crystal; functional; remark; mass density [g/cm^3]
amorphous Zn7Te6Se75S12 (at.%); ML-r²SCAN+rVV10; a learned potential made the glass; 4.2
amorphous (SiO2)0.528(Al2O3)0.166(CaO)0.245(B2O3)0.061; ML-r²SCAN+rVV10; a learned potential made the glass; 2.6
amorphous Al66Ta34 oxide; ML-r²SCAN+rVV10; a learned potential made the glass; 5.3
amorphous (In2O3)0.55(MgO)0.45; ML-r²SCAN+rVV10; a learned potential made the glass; 6.1
amorphous (Y2O3)0.471(PbO)0.529; ML-r²SCAN+rVV10; a learned potential made the glass; 6.4
amorphous In41Zn31Sn16Si12 oxide; ML-r²SCAN+rVV10; a learned potential made the glass; 6.0
amorphous Hf43Si32Al25 oxynitride with 50% N; ML-r²SCAN+rVV10; a learned potential made the glass; 6.4
amorphous Ti22Si15Sb10As53; ML-r²SCAN+rVV10; a learned potential made the glass; 5.0
amorphous Co46Te29Hf25 oxide; ML-r²SCAN+rVV10; a learned potential made the glass; 6.5
amorphous Al0.56Hf0.33Si0.11O1.34N0.25; ML-r²SCAN+rVV10; a learned potential made the glass; 5.6
amorphous (SiO2)0.767(MgO)0.197(Al2O3)0.036; ML-r²SCAN+rVV10; a learned potential made the glass; 2.4
amorphous Si22As12Sb46Se20 (at.%); ML-r²SCAN+rVV10; a learned potential made the glass; 5.0
amorphous Si0.81Mg0.19O0.27N1.03; ML-r²SCAN+rVV10; a learned potential made the glass; 2.9
amorphous Ni70B22P8 (at.%); ML-r2SCAN; a learned potential made the glass; 8.0
amorphous Ti54Bi42Ge4 oxide; ML-r²SCAN+rVV10; a learned potential made the glass; 6.3
amorphous H52Mg42Zr6 oxide; ML-r²SCAN+rVV10; a learned potential made the glass; 3.2
amorphous Te67Nb22Y11 oxide; ML-r²SCAN+rVV10; a learned potential made the glass; 5.3
amorphous Co47P36Fe17; ML-r2SCAN; a learned potential made the glass; 7.1
amorphous (Y2O3)0.389(HfO2)0.611; ML-r²SCAN+rVV10; a learned potential made the glass; 7.1
amorphous Zr74Mg13Pb13 (at.%); ML-r2SCAN; a learned potential made the glass; 6.7
amorphous Sb69Se31; ML-r²SCAN+rVV10; a learned potential made the glass; 5.8
amorphous Ti39Hf32Al18La11 oxide; ML-r²SCAN+rVV10; a learned potential made the glass; 6.0
amorphous B₀.₆₅Si₀.₃₅O₀.₄₈₆N₀.₇₉₃; ML-r²SCAN+rVV10; a learned potential made the glass; 2.3
amorphous La41Ta32Mo27 oxynitride with 5% N; ML-r²SCAN+rVV10; a learned potential made the glass; 6.6
amorphous (Ta2O5)0.639(PbO)0.23(ZrO2)0.131; ML-r²SCAN+rVV10; a learned potential made the glass; 7.6
amorphous Ge36S30Sb19Te15; ML-r²SCAN+rVV10; a learned potential made the glass; 4.7
amorphous (SiO2)0.837(B2O3)0.105(Al2O3)0.058; ML-r²SCAN+rVV10; a learned potential made the glass; 2.2
amorphous Si₀.₅₃Sr₀.₄₇O₁.₀₃₈N₀.₃₂₈; ML-r²SCAN+rVV10; a learned potential made the glass; 3.7
amorphous Hf19Sb21Se60 (at.%); ML-r²SCAN+rVV10; a learned potential made the glass; 6.5
amorphous SnO2–Ga2O3–In2O3 (65.8 mol% SnO2, 22.8 mol% Ga2O3, 11.4 mol% In2O3); ML-r²SCAN+rVV10; a learned potential made the glass; 6.3
amorphous Co79Mo10B11 (at.%); ML-r2SCAN; a learned potential made the glass; 8.8
amorphous Co90La7Ti3 (at.%); ML-r2SCAN; a learned potential made the glass; 8.3